Surrogate-model predictions

Crystal & Space group & System & Theory & Remark & Result \\
\hline
HfZrO4 & Pc & complex of a Li atom occupying a Zr site and Ta at a Hf site, an ordered alloy & estimated HSE06 & shallow levels aren't counted & transition level above valence band (-2/-3) 5.17 eV \\
2H-WSe2 & P63/mmc & Mn_W-F_i pair & estimated HSE06 & - & binding energy (positive if they attract) (Mn_W(0) + F_i(-1) → Mn_W–F_i(-1)) 0.08 eV \\
SiC & P63mc & vacancy-mediated As diffusion, 4H, on C's site, paired with a vacancy of C, charge +3 & ML-r2SCAN & - & activation energy for migration 5.74 eV \\
anatase TiO2 & - & N substituting for O with the P_Ti substitutional defect as its nearest neighbour & surrogate HSE06 & - & binding energy (positive if they attract) (N_O(-1) + P_Ti(+1) → N_O–P_Ti(0)) 0.62 eV \\
diamond & - & nearest-neighbor pair of a Be_i interstitial and Bi at a C site & ML-estimated HSE06 & - & binding energy (positive if they attract) (Bi_C(+1) + Be_i(0) → Bi_C–Be_i(+1)) 0.99 eV \\
SiGe, ordered as zinc blende (the real alloy is random) & - & complex of the Co_i defect and an extra Ni atom between lattice sites at nearest-neighbour separation & ML-HSE06 & - & equilibrium binding energy at the conduction band's bottom 0.27 eV \\
silicon & - & Al-on-Si substitution in the first coordination shell of substitutional K on the Si site & surrogate HSE06 & shallow levels aren't counted & thermodynamic +2/+1 level above the valence band 0.14 eV \\
bulk 2H-WS2 & - & nearest-neighbor pair of interstitial potassium and titanium in place of one tungsten atom & estimated HSE06 & shallow levels aren't counted & thermodynamic 0/-1 level above the valence band 0.23 eV \\
A-La2O3 & - & complex of Ca at a La site and Zr at a La site & ML-estimated HSE06 & - & binding energy (positive if they attract) (between neutral defects) 4.47 eV \\
HfO2 & Pca21 & vacant O site directly beside a single B atom replacing Hf & ML-HSE06 & - & binding energy (attraction positive) for B_Hf(0) + v_O(+2) → B_Hf–v_O(+2) 1.5 eV \\
zinc-blende GaAs & F-43m & single Te atom replacing As paired with Si substituting for As at nearest-neighbour distance & ML-HSE06 & - & binding energy (positive if they attract) (Fermi level at mid-gap) 0.28 eV \\
zinc-blende ZnS & - & Se_S–V_S pair [+2] & ML-r2SCAN & - & hopping barrier for long-range diffusion 1.79 eV \\
rock-salt MgO & - & Ge at a site normally held by Mg paired with Al at a site normally held by Mg at nearest-neighbour distance & estimated HSE06 & - & binding energy with the Fermi level at the conduction band's bottom 1.24 eV \\
wurtzite AlN & - & interstitial Fe atom in charge state +3 & estimated r2SCAN & - & migration barrier 2.13 eV \\
β-Ga2O3 & C2/m & S_O substitutional defect and Cu at an interstitial site on neighbouring sites & ML-estimated HSE06 & - & binding energy for S_O(+2) + Cu_i(+2) → S_O–Cu_i(+4) -0.83 eV \\
α-Al2O3 & - & P atom occupying an Al site paired with a Cu atom at an interstitial site & ML-HSE06 & - & binding energy (positive if they attract) (P_Al(+2) + Cu_i(+1) → P_Al–Cu_i(+3)) -0.34 eV \\
h-BN & P63/mmc & single Ga atom replacing B with C occupying one B site as its nearest neighbour & ML-HSE06 & - & binding energy in the neutral charge state 0.33 eV \\
wurtzite GaN & P63mc & Mg on the Ga site next to substitutional Re on the Ga sublattice & ML-estimated HSE06 & - & E_B (neutral) 3.03 eV \\
ZrO2 & P42/nmc & interstitial ruthenium diffusion, tetragonal, charge +2 & estimated HSE06 & - & kinetic barrier to long-range diffusion 2.83 eV \\
hafnon, HfSiO4 & - & mobile interstitial Co in the +3 charge state & ML-estimated r2SCAN & - & activation energy for migration 1.01 eV \\
zinc-blende BAs & - & gallium replacing a boron atom paired with a cobalt atom at an interstitial site & surrogate HSE06 & - & defect-pair binding energy for Ga_B(0) + Co_i(0) → Ga_B–Co_i(0) 0.06 eV \\
cubic Y2O3 & Ia-3 & Si_Y-Co_i pair & estimated HSE06 & - & binding energy (positive if they attract) (Si_Y(+1) + Co_i(0) → Si_Y–Co_i(+1)) 0.93 eV \\
litharge-type SnO & - & C_O + V_O complex carrying total charge -2 & ML-r2SCAN & - & kinetic barrier to long-range diffusion 2.11 eV \\
α-quartz SiO2 & - & substitutional magnesium on the silicon sublattice paired with a Te_O substitution & ML-estimated HSE06 & shallow levels aren't counted & location of ε(+2/+1) above the valence band edge 1.71 eV \\